Ge3TeSe2 (Pba2), temperature: 300
functional: ML-r2SCAN+rVV10
isotropic average of the lattice thermal conductivity tensor at 300 K without isotopic disorder (phonon Boltzmann equation, r2SCAN meta-GGA): 2.0 W/m-K

Y4Zr3O12 (P-1), at 300 K
functional: ML-r²SCAN
isotopically pure κ_ph: 6 W/m-K

monoclinic CrO3 (chromium trioxide) (P2_1/m, #11), at T = 300 K
functional: ML-r2SCAN+rVV10
isotopically pure κ_ph: 5 W/m-K

monoclinic P6Au7Se14 (Pc, #7), at T = 300 K
functional: ML-r2SCAN+rVV10
isotopically pure κ_ph: 0.5 W/m-K

rhombohedral Bi2SiSe4 (R-3m, #166), at T = 300 K
functional: ML-r2SCAN+rVV10
isotopically pure κ_ph: 1.3 W/m-K

calcium ferrite-type strontium scandate, at T = 300 K
functional: ML-r²SCAN
isotopically pure κ_ph: 8 W/m-K

monoclinic Rb2Sn6O13 (C2/m, #12), at T = 300 K
functional: ML-r²SCAN
isotopically pure κ_ph: 4 W/m-K

triclinic Ba5Zr2N6 (P-1, #2), at T = 300 K
functional: ML-r²SCAN
isotopically pure κ_ph: 1.1 W/m-K